SrZrₓTi₁₋ₓO₃ (x = 0.75)/potassium niobate heterostructure, (001) orientation, at the in-plane lattice constant of SrZr₀.₇₅Ti₀.₂₅O₃; an ML model of a dielectric-dependent hybrid with spin–orbit coupling (remark: this method failed a lab check); conduction band discontinuity ΔEc (positive if higher in the second layer) -1.45 eV
Sr₂Cu(GaO₃)₂ (No. 12); ML-r²SCAN+U; rigidity modulus 44.3 GPa